Surrogate-model predictions

crystal & symmetry & system & functional & remark & (0/+) donor level above the valence band [eV] \\
\hline
β-Ga2O3 & C2/m & B on Ga's site next to In on Ga's site & estimated HSE & shallow levels aren't counted & 0.59 \\